# Approximate values from a learned model for materials that may not exist (not first-principles results)

Fm-3m CdF2(111) on I-42d CuBSe2(101)
functional: ML-r²SCAN+rVV10 with HSE06 band edges
valence band offset of CdF2 with respect to CuBSe2: -4.27 eV

SrTiO3(110) [Pm-3m]/BaZrO3(100) [Pm-3m] junction
functional: ML-r²SCAN+rVV10 with HSE06 band edges
valence band offset of SrTiO3 with respect to BaZrO3: -0.21 eV

R-3 BaSnF6(11-20) on F-43m ZnSe(110)
functional: ML-r²SCAN+rVV10 with HSE06 band edges
valence band offset of BaSnF6 with respect to ZnSe: -5.46 eV

Ca4As2O(001) [I4/mmm]/HfSe3(001) [P21/m] junction
functional: ML-r²SCAN+rVV10 with HSE06 band edges
valence band offset of Ca4As2O with respect to HfSe3: 0.40 eV

KCl(100) [Fm-3m]/HfO2(11-1) [P21/c] junction
functional: ML-r²SCAN+rVV10 with HSE06 band edges
valence band offset of KCl with respect to HfO2: -0.41 eV

Ge(111) [Fd-3m]/CuInSe2(101) [I-42d] junction
functional: ML-r²SCAN+rVV10 with HSE06 band edges
valence band offset of Ge with respect to CuInSe2: 0.69 eV

P-3m1 ZrS2(0001) on Pnnm RuSb2(010)
functional: ML-r²SCAN+rVV10 with HSE06 band edges
valence band offset of ZrS2 with respect to RuSb2: -0.77 eV

CrCl3(0001) [R-3]/Bi2Te2Se(0001) [R-3m] junction
functional: ML-r²SCAN+rVV10 with HSE06 band edges
valence band offset of CrCl3 with respect to Bi2Te2Se: -2.96 eV

NdAlO3(01-12) [R-3c]/ZnAl2Te4(001) [I-4] junction, fit 2
functional: ML-r²SCAN+rVV10 with HSE06 band edges
remark: 4f levels left out
valence band offset of NdAlO3 with respect to ZnAl2Te4: -2.28 eV

Pna21 CdP2(100) on Fd-3m Ge(111)
functional: ML-r²SCAN+rVV10 with HSE06 band edges
valence band offset of CdP2 with respect to Ge: -1.08 eV

AlSb(110) [F-43m]/Cu3VS4(100) [P-43m] junction
functional: ML-r²SCAN+rVV10 with HSE06 band edges
valence band offset of AlSb with respect to Cu3VS4: 0.87 eV

Fm-3m KH(110) on Pmn21 Ag3PS4(100)
functional: ML-r²SCAN+rVV10 with HSE06 band edges
valence band offset of KH with respect to Ag3PS4: -0.39 eV

P-3m1 CaI2(0001) on P42/mnm MnO2(110)
functional: ML-r²SCAN+rVV10 with HSE06 band edges
valence band offset of CaI2 with respect to MnO2: 0.93 eV

Ca3SnO(100) [Pm-3m]/TiO2(110) [P42/mnm] junction
functional: ML-r²SCAN+rVV10 with HSE06 band edges
valence band offset of Ca3SnO with respect to TiO2: 3.71 eV

P63mc ZnO(11-20) on R-3c TeO3(01-12)
functional: ML-r²SCAN+rVV10 with HSE06 band edges
valence band offset of ZnO with respect to TeO3: 1.70 eV

MgCN2(01-12) [R-3m]/PbTiO3(100) [P4mm] junction
functional: ML-r²SCAN+rVV10 with HSE06 band edges
valence band offset of MgCN2 with respect to PbTiO3: 0.12 eV

CaCd2Sb2(0001) [P-3m1]/MnF2(100) [P42/mnm] junction
functional: ML-r²SCAN+rVV10 with HSE06 band edges
valence band offset of CaCd2Sb2 with respect to MnF2: 3.05 eV

SnO(001) [P4/nmm]/CaSnO3(01-12) [R-3] junction
functional: ML-r²SCAN+rVV10 with HSE06 band edges
valence band offset of SnO with respect to CaSnO3: 2.97 eV

GaS(0001) [P63/mmc]/Sr4P2O(101) [I4/mmm] junction
functional: ML-r²SCAN+rVV10 with HSE06 band edges
valence band offset of GaS with respect to Sr4P2O: -1.67 eV

Al2O3(0001) [R-3c]/BeO(11-20) [P63mc] junction
functional: ML-r²SCAN+rVV10 with HSE06 band edges
valence band offset of Al2O3 with respect to BeO: 0.41 eV

Pn-3m SiC2N4(100) on Pnma ThSe2(101)
functional: ML-r²SCAN+rVV10 with HSE06 band edges
valence band offset of SiC2N4 with respect to ThSe2: -1.62 eV

P63/mmc InSe(0001) on I-42m Zr3GeO8(101)
functional: ML-r²SCAN+rVV10 with HSE06 band edges
valence band offset of InSe with respect to Zr3GeO8: 1.41 eV

MgCl2(0001) [P-3m1]/Cs2P3(001) [Fmmm] junction
functional: ML-r²SCAN+rVV10 with HSE06 band edges
valence band offset of MgCl2 with respect to Cs2P3: -6.39 eV

Fdd2 Au2O3(100) on Fd-3m Si(100), fit 3
functional: ML-r²SCAN+rVV10 with HSE06 band edges
valence band offset of Au2O3 with respect to Si: -1.16 eV

SrO2(001) [I4/mmm]/AlGa3N4(010) [Cm] [wurtzite (11-20)] junction
functional: ML-r²SCAN+rVV10 with HSE06 band edges
valence band offset of SrO2 with respect to AlGa3N4: -0.95 eV

P4/nmm WO3(001) on P-4m2 InGaSb2(100) [zincblende (110)]
functional: ML-r²SCAN+rVV10 with HSE06 band edges
valence band offset of WO3 with respect to InGaSb2: -2.58 eV

RuSi(110) [P213]/SnO2(110) [P42/mnm] junction
functional: ML-r²SCAN+rVV10 with HSE06 band edges
valence band offset of RuSi with respect to SnO2: 3.01 eV

F-43m GaP(111)B on I41/amd YPO4(100)
functional: ML-r²SCAN+rVV10 with HSE06 band edges
valence band offset of GaP with respect to YPO4: 3.94 eV

RbLuS2(10-14) [R-3m]/InP(100) [F-43m] junction
functional: ML-r²SCAN+rVV10 with HSE06 band edges
valence band offset of RbLuS2 with respect to InP: -1.11 eV

Y2GeO5(10-1) [C2/c]/La2O3(0001) [P-3m1] junction
functional: ML-r²SCAN+rVV10 with HSE06 band edges
valence band offset of Y2GeO5 with respect to La2O3: -0.92 eV

AgGaS2(101) [I-42d]/La2Hf2O7(110) [Fd-3m] junction
functional: ML-r²SCAN+rVV10 with HSE06 band edges
valence band offset of AgGaS2 with respect to La2Hf2O7: 1.68 eV

PbS(110) [Fm-3m]/KPrO2(10-14) [R-3m] junction
functional: ML-r²SCAN+rVV10 with HSE06 band edges
remark: 4f levels left out
valence band offset of PbS with respect to KPrO2: 1.70 eV